At the ML model of the study of adsorption in HSE06 (starting from r2SCAN+rVV10's structures) level, a TmCdFeGe$_2$(10$\bar{1}$6) slab (#156) shows a hydrogen adsorption energy calculated with the HSE06 hybrid functional of -0.34 eV.
According to ML-r2SCAN, a Eu$_2$Co$_3$O$_8$(111) slab (#5) has an energy of adsorption of H$_2$O (r²SCAN meta-GGA) of -1.09 eV.
According to an ML model of the study of adsorption in HSE06 (starting from r2SCAN's structures), the (110) surface of Cu2CSe3 (Cmc21) has a fluorine adsorption energy calculated with the HSE06 hybrid functional of 0.61 eV.
According to ML-RPBE, the (010) surface of Zr3Mo3N5 (Cmc21) has a ΔE_H (RPBE) of -0.34 eV.
At the ML-RPBE level, a Cs$_2$LaUS$_4$(010) slab (#10) shows a ΔE_O (RPBE) of -0.91 eV.
At the ML-RPBE level, a Fe$_9$Si(10$\bar{1}$7) slab (#166) shows a ΔE_H (RPBE) of -0.62 eV.
According to ML-r2SCAN, a MoCoB(101) slab (#69) has an energy of adsorption of CO (r²SCAN meta-GGA) of -2.42 eV.
At the ML-r2SCAN level, a Ba$_3$GaSn$_3$(100) slab (#12) shows a ΔE_H* (r2SCAN) of -0.29 eV.
According to ML-RPBE, a HgPr$_2$Se$_4$(110) slab (#122) has a RPBE E$_{ad}$(CO) of -0.26 eV.
At the ML-RPBE level, a Ti$_2$Al$_3$(001) slab (#12) shows a RPBE E$_{ad}$(CH$_3$) of 0.66 eV.
At the ML-RPBE level, a Ti$_4$VSiSb$_2$(112) slab (#140) shows a ΔE_S (RPBE) of -3.19 eV.
According to ML-RPBE, a spinel ZnSc$_2$O$_4$(100) slab has a ΔE_N (RPBE) of 2.43 eV.